Machine-learning estimates for known or invented materials (not simulated directly):

[ML-r²SCAN and r²SCAN+rVV10] K₁₃Ag₃BiMoP₅Au (space group Pm, No. 6): ionic permittivity = 4.31